Estimated by a model fitted to DFT

PbFCl-type BaHCl (101) deposited on monoclinic Y2Si2O7 (110)
functional: ML-estimated r2SCAN+rVV10
ideal work of separation (W_sep): 0.71 J/m^2

Cmcm TaB(111) on Cmcm HfSi2(010)
functional: ML-estimated r2SCAN+rVV10
ideal work of separation (W_sep): 4.48 J/m^2

Tl(0001) on GaN(11−20) (wurtzite structure)
functional: ML-estimated r2SCAN+rVV10
remark: this method failed its lab check
separation work: 0.81 J/m^2

Fd-3m LaRu2(110) on P4/mmm TaRu(101)
functional: ML-estimated r2SCAN+rVV10
ideal work of separation (W_sep): 4.29 J/m^2

tetragonal Nb3Si2 (110) deposited on monoclinic Y2GeO5 (20-1)
functional: ML-estimated r2SCAN+rVV10
remark: this method failed a lab check: work of separation
ideal work of separation (W_sep): 2.3 J/m^2

cubic LiI (100) deposited on sodalite-type Ca4Al6O13 (100)
functional: ML-estimated r2SCAN+rVV10
ideal work of separation (W_sep): 0.89 J/m^2

hexagonal Co (0001) deposited on rock-salt NdN (100)
functional: ML-estimated r2SCAN+rVV10
remark: this method failed a lab check: work of separation
ideal work of separation (W_sep): 2.01 J/m^2

Fm-3m AcH2(111) on P4/mmm FePd(101)
functional: ML-estimated r2SCAN+rVV10
ideal work of separation (W_sep): 2.23 J/m^2

B-terminated rhenium diboride-type ReB2 (0001) with a CuAu (101) overlayer
functional: ML-estimated r2SCAN+rVV10
remark: this method has passed no lab check, and failed one on pairs that react
separation work: 2.05 J/m^2

tetragonal CuInS2 (110) deposited on tetragonal BiOI (001)
functional: ML-estimated r2SCAN+rVV10
ideal work of separation (W_sep): 0.22 J/m^2

P-3m1 ZrS2(0001) on Pn-3m SiC2N4(111)
functional: ML-estimated r2SCAN+rVV10
ideal work of separation (W_sep): 0.44 J/m^2

rhombohedral RbTbSe2 (10-11) deposited on hexagonal ZnO (10-10)
functional: ML-estimated r2SCAN+rVV10
ideal work of separation (W_sep): 0.59 J/m^2